ML-r2SCAN+rVV10 with HSE06 band edges gives the SnSe2 monolayer/RuAl(110) interface (remark: this method failed a lab check) an electron barrier of 0.3 eV.

ML-r²SCAN predicts that Co2NiSe4 in C2/m, No. 12 has an estimated band gap of 0.0 eV.

ML-r2SCAN+rVV10 with HSE06 band edges predicts that the P4/nmm BiOCl(001)/I-42d CuGaSe2(110) heterointerface has a valence offset (film less substrate) of -2.8 eV.

ML-r²SCAN gives the a-ZrO2/CdPt interface (remark: a learned potential made the glass) a unrelaxed work of separation of 1.1 J/m².